Surrogate-model predictions

YSb(100) on a V3S(110) substrate by ML-predicted r2SCAN+rVV10 => interfacial work of separation 1.8 J/m2
Al(001)/ZnTiO3(10−14) interface by ML-predicted r2SCAN+rVV10 (remark: this method failed a lab check: a work of adhesion's change between two substrates) => interfacial work of separation 1.4 J/m2
Ta2C(0001) on a hexagonal MoTe2(0001) substrate by ML-predicted r2SCAN+rVV10 (remark: this method failed a lab check: work of separation) => interfacial work of separation 1.7 J/m2
Nb3Se4(10-10) on a trigonal La2O3(0001) substrate by ML-predicted r2SCAN+rVV10 (remark: this method failed a lab check: work of separation) => interfacial work of separation 1.2 J/m2
RuSe2(100) on a LaSeF(10-10) substrate by ML-predicted r2SCAN+rVV10 => interfacial work of separation 0.7 J/m2
YIr2(110) on a Pt(110) substrate by ML-predicted r2SCAN+rVV10 => interfacial work of separation 4.4 J/m2
La(001)/CoSi2(110) interface by ML-predicted r2SCAN+rVV10 (remark: this method has passed no lab check, and failed one on pairs that react) => interfacial work of separation 3.1 J/m2
LaTaO4(100) on a ZnSnO3(11-20) substrate by ML-predicted r2SCAN+rVV10 => interfacial work of separation 1.4 J/m2
V(110) on an InTe(110) substrate by ML-predicted r2SCAN+rVV10 => interfacial work of separation 2.4 J/m2
Y(0001)/Ta-terminated Ta2N(0001) interface by ML-predicted r2SCAN+rVV10 (remark: this method has passed no lab check, and failed one on pairs that react) => interfacial work of separation 3.6 J/m2
Tl(0001) on Si3N4(0001) (β-silicon nitride structure) by ML-predicted r2SCAN+rVV10 (remark: this method failed its lab check) => interfacial work of separation 0.8 J/m2
Os(0001) on ZnTiO3(10−14) (ilmenite structure) by ML-predicted r2SCAN+rVV10 (remark: this method failed a lab check: a work of adhesion's change between two substrates) => interfacial work of separation 1.8 J/m2
P-3m1 CaI2(0001) on F-43m SiC(110) by ML-predicted r2SCAN+rVV10 => interfacial work of separation 0.2 J/m2
P63/mmc Ti(10-11) on P4mm BaTiO3(100) by ML-predicted r2SCAN+rVV10 (remark: this method failed a lab check: work of separation) => interfacial work of separation 3.5 J/m2
Ni2In3(0001) on an AuSn(0001) substrate by ML-predicted r2SCAN+rVV10 => interfacial work of separation 2.9 J/m2
Mg(10-10) on a Ba3Nb2O8(01-12) substrate by ML-predicted r2SCAN+rVV10 (remark: this method failed a lab check: work of separation) => interfacial work of separation 0.7 J/m2
Ru5Si3(110) on an YGa2(10-11) substrate by ML-predicted r2SCAN+rVV10 => interfacial work of separation 3.5 J/m2
Nb(110) on YB2(10−11) (aluminium diboride structure) by ML-predicted r2SCAN+rVV10 (remark: this method has passed no lab check, and failed one on pairs that react) => interfacial work of separation 3.2 J/m2
NbAs2(001) on a MnSb(10-10) substrate by ML-predicted r2SCAN+rVV10 => interfacial work of separation 1.9 J/m2
R3m NiS(02-21) on P63/mmc Hf(0001) by ML-predicted r2SCAN+rVV10 => interfacial work of separation 4 J/m2
TaB(010) on a Ba5Sb4(100) substrate by ML-predicted r2SCAN+rVV10 (remark: this method failed a lab check: work of separation) => interfacial work of separation 2.3 J/m2
Sb2Te3(0001) on an AlN(11-20) substrate by ML-predicted r2SCAN+rVV10 => interfacial work of separation 0.5 J/m2
CuAlS2(110) on a Ca3SiO(001) substrate by ML-predicted r2SCAN+rVV10 => interfacial work of separation 1.3 J/m2
P42/nmc HfO2(100) on Fd-3m Ge(111) by ML-predicted r2SCAN+rVV10 => interfacial work of separation 1.2 J/m2